* CaV2O6 (space group P-31m, no. 162), O_i: ML-DD-RSH-CAM (remark: further charges may be stable) transition level ε(+/0) measured from the VBM 2.19 eV
* S19H20O (space group Cmc21, no. 36), V_H: ML-DD-RSH-CAM (remark: further charges may be stable) transition level ε(+/0) measured from the VBM 1.48 eV
* Nb2Pd3Se8 (space group Pbam, no. 55), Mo_Nb: ML-r2SCAN with HSE06 band edges (remark: further charges may be stable) transition level ε(+/0) measured from the VBM 0.79 eV
* ordered Sr0.75Ca2.25N2 (space group R-3, no. 148), Sr_N: ML-r2SCAN with HSE06 band edges (remark: further charges may be stable) transition level ε(+/0) measured from the VBM 1.62 eV
* Cu2HgSiTe3S (space group Cm), La on Hg's site: ML-HSE (remark: further charges may be stable) transition level ε(+/0) measured from the VBM 0.79 eV
* ordered MgSn0.5Ge0.5AsP (space group I212121, no. 24), V_P: ML-r2SCAN with HSE06 band edges (remark: further charges may be stable) transition level ε(+/0) measured from the VBM 0.66 eV
* Nb2AsS10 (space group P21212, no. 18), As_S: ML-HSE (remark: further charges may be stable) transition level ε(+/0) measured from the VBM 0.23 eV
* Ag2GeTeS2 (space group Imm2), Ge on Ag's site: ML-HSE (remark: further charges may be stable) transition level ε(+/0) measured from the VBM 0.95 eV